Estimates from a network trained on simulations for real and hypothetical materials.

When RbNiAsCl6 [P312] is calculated with ML-r2SCAN+rVV10 shifted to the HSE06 gap, the refractive index for 589 nm light polarised normal to the c axis is 1.95. We ran ML-r2SCAN shifted to the HSE06 gap on LaSbO3 [R3] and found that its refractive index for 589 nm light polarised normal to the c axis is 2.07. We ran ML-r2SCAN shifted to the HSE06 gap on RaRu(BO3)2 [R-3] and found that its refractive index for 589 nm light polarised normal to the c axis is 2.31. When CsBaSb [P4/nmm] is calculated with ML-r2SCAN+rVV10 shifted to the HSE06 gap, the refractive index for 589 nm light polarised normal to the c axis is 3.13. When Fe2W3O12 [P-421m] is calculated with ML-r2SCAN shifted to the HSE06 gap, the refractive index for 589 nm light polarised normal to the c axis is 2.00. When BaMg2Bi2 [P-3m1] is calculated with ML-r2SCAN shifted to the HSE06 gap + spin-orbit coupling, the refractive index for 589 nm light polarised normal to the c axis is 4.02. When RhMoO4F [P4/nmm] is calculated with ML-r2SCAN+U shifted to the HSE06 gap, the refractive index for 589 nm light polarised normal to the c axis is 2.54. When KCdAsCl6 [P312] is calculated with ML-r2SCAN+rVV10 shifted to the HSE06 gap, the refractive index for 589 nm light polarised normal to the c axis is 2.00. We ran ML-r2SCAN+U shifted to the HSE06 gap on PbFe2O4 [P3m1] and found that its refractive index for 589 nm light polarised normal to the c axis is 2.31. We ran ML-r2SCAN+rVV10 shifted to the HSE06 gap on ordered NaSnSb0.5P0.5 [P3m1] and found that its refractive index for 589 nm light polarised normal to the c axis is 4.52. We ran ML-r2SCAN shifted to the HSE06 gap on Sr3Lu2O5Te [P4/mmm] and found that its refractive index for 589 nm light polarised normal to the c axis is 2.20. When ThNI [P4/nmm] is calculated with ML-r2SCAN shifted to the HSE06 gap + spin-orbit coupling, the refractive index for 589 nm light polarised normal to the c axis is 2.54. We ran ML-r2SCAN+rVV10 shifted to the HSE06 gap on ordered Tl4Ag2SnI4.5Cl3.5 [I4/mmm] and found that its refractive index for 589 nm light polarised normal to the c axis is 2.64. We ran ML-r2SCAN shifted to the HSE06 gap on LaCeO2Se [P3m1] and found that its refractive index for 589 nm light polarised normal to the c axis is 2.24. We ran ML-r2SCAN+U shifted to the HSE06 gap on CaMgMnF6 [P4_2nm] and found that its refractive index for 589 nm light polarised normal to the c axis is 1.43. We ran ML-r2SCAN shifted to the HSE06 gap on RbNa2Hg2F7 [I4/mmm] and found that its refractive index for 589 nm light polarised normal to the c axis is 1.58.